Estimates from a network trained on simulations

Crystal	Symmetry	Method	Adsorption energy of H by HSE06+D4 [eV]
Ba2Pd2Ag(105)	Immm, No. 71	an ML model of the study of adsorption in HSE06+D4 (starting from r2SCAN's structures)	-0.52